According to ML-r2SCAN+rVV10, a-Sn0.57Si0.22Sb0.11P0.1 (remark: a learned potential made the glass) has a formation energy E_f of 0.16 eV per atom.
According to ML-r2SCAN+rVV10, amorphous Hf55Al45 oxynitride with 18% N (remark: a learned potential made the glass) has a formation energy E_f of -3.12 eV per atom.
According to ML-r2SCAN with hybrid band edges, the MoSe2 monolayer–amorphous ScO1.29P0.14 interface (remark: a learned potential made the glass; this method failed a lab check) has an electron injection barrier of 2.41 eV.
According to ML-HSE06+SOC, the HgxCd1−xS (x = 0.5)/Hg0.4375Zn0.25Mg0.3125Se heterojunction on a (001) InP substrate (remark: this method failed a lab check) has a valence band lineup (Hg0.5Cd0.5S measured from Hg0.4375Zn0.25Mg0.3125Se) of -0.26 eV.
According to ML-r2SCAN+rVV10 with HSE06 band edges, I4/mmm Gd2BiO2(101) on I41/amd ThSiO4(110), fit 3 (remark: this method failed a lab check; 4f levels left out) has a φBn of 1.87 eV.
At the ML-r2SCAN+rVV10 level, CeOBr2 (#194) shows a Tr(κL)/3 of the isotopically pure material at room temperature (BTE, r2SCAN functional) of 4.0 W/m·K.
According to ML-r2SCAN+U, La2CrTaO6 (#12) has an average electron effective mass of 1.76 m_0.
According to ML-r²SCAN, the (100) surface plane of RbBaBiMoO6 (#33) has an ionization energy of 5.96 eV.